{"formula": "junction between AlP0.625Sb0.375 and Si0.5625Ge0.34375Sn0.09375 grown on Si0.59Ge0.41(001)", "xc": "ML-HSE06+SOC", "remark": "this method failed a lab check", "valence band lineup (first layer measured from the second layer) [eV]": -0.3}
{"formula": "Si0.28125Ge0.71875/Ge on Si0.75Ge0.25(001)", "xc": "ML-HSE06+SOC", "remark": "this method failed a lab check", "valence band lineup (first layer measured from the second layer) [eV]": -0.3}
{"formula": "junction between Si0.40625Ge0.59375 and Si0.1875Ge0.8125 grown on Si0.75Ge0.25(110)", "xc": "ML-HSE06+SOC", "remark": "this method failed a lab check", "valence band lineup (first layer measured from the second layer) [eV]": -0.2}
{"formula": "junction between In0.3125Ga0.6875Sb and In0.3125Al0.6875As grown on GaSb(001)", "xc": "ML-HSE06+SOC", "remark": "this method failed a lab check", "valence band lineup (first layer measured from the second layer) [eV]": 0.8}
{"formula": "junction between Zn0.25Cd0.75Se and Al0.625Ga0.375As0.4375Sb0.5625 grown on GaAs(110)", "xc": "ML-HSE06+SOC", "remark": "this method failed a lab check", "valence band lineup (first layer measured from the second layer) [eV]": -1.2}
{"formula": "junction between GaAs0.3125Sb0.6875 and In0.5Al0.125Ga0.375As0.8125P0.1875 grown on In0.5Al0.5As(110)", "xc": "ML-HSE06+SOC", "remark": "this method failed a lab check", "valence band lineup (first layer measured from the second layer) [eV]": 0.7}
{"formula": "junction between Zn0.5625Cd0.4375S0.5625Te0.4375 and AlAs0.5Sb0.5 grown on InP(110)", "xc": "ML-HSE06+SOC", "remark": "this method failed a lab check", "valence band lineup (first layer measured from the second layer) [eV]": -0.7}
{"formula": "junction between Ge and Si0.5625Ge0.4375 grown on Si(001)", "xc": "ML-HSE06+SOC", "remark": "this method failed a lab check", "valence band lineup (first layer measured from the second layer) [eV]": 0.6}
{"formula": "junction between MgS and In0.0625Al0.1875Ga0.75As0.875Sb0.125 grown on GaAs(001)", "xc": "ML-HSE06+SOC", "remark": "this method failed a lab check", "valence band lineup (first layer measured from the second layer) [eV]": -2.5}
{"formula": "junction between Si0.125Ge0.875 and Sn grown on Ge0.90625Sn0.09375(001)", "xc": "ML-HSE06+SOC", "remark": "this method failed a lab check", "valence band lineup (first layer measured from the second layer) [eV]": 0.0}
{"formula": "junction between GaAs0.875P0.125 and In0.5Al0.25Ga0.25P grown on Al0.5Ga0.5As(001)", "xc": "ML-HSE06+SOC", "remark": "this method failed a lab check", "valence band lineup (first layer measured from the second layer) [eV]": 0.6}
{"formula": "junction between In0.5625Ga0.4375As0.125P0.875 and AlP grown on GaP(001)", "xc": "ML-HSE06+SOC", "remark": "this method failed a lab check", "valence band lineup (first layer measured from the second layer) [eV]": 0.9}